{"compound": "RbBi4CN3", "space_group": "Cmcm", "method": "ML-HSE", "estimated band gap [eV]": 0.1}